| compound | symmetry | system | functional | remark | transition level above valence band (0/-1) [eV] |
|---|---|---|---|---|---|
| tetragonal Ba3In2O6 | I4/mmm, No. 139 | nitrogen substitutional on oxygen | ML-HSE06 | further charges may be stable | 1.90 |
| orthorhombic GeS | Pnma, No. 62 | sulfur vacancy | ML-DD-RSH-CAM | further charges may be stable | 1.09 |
| orthorhombic SrCaMgAsP | Cmc2_1, No. 36 | lithium substitutional on calcium | ML-HSE06 | further charges may be stable | 0.07 |
| cubic La3YO6 | Ia-3, No. 206 | magnesium substitutional on lanthanum | ML-r²SCAN with HSE06 band edges | further charges may be stable | 1.12 |
| cubic ScNiSb | F-43m, No. 216 | tungsten substitutional on antimony | ML-r²SCAN with HSE06 band edges | further charges may be stable | 0.17 |
| orthorhombic Al4SnO7 | Pmn2_1, No. 31 | magnesium substitutional on aluminum | ML-r²SCAN with HSE06 band edges | further charges may be stable | 1.62 |
| triclinic Ru3Al2Si3 | P-1, No. 2 | dysprosium substitutional on ruthenium | ML-r²SCAN with HSE06 band edges | further charges may be stable; 4f levels left out | 0.19 |
| LiBeN | P21/c | Mg on Be's site | ML-r²SCAN with HSE06 band edges | further charges may be stable | 3.84 |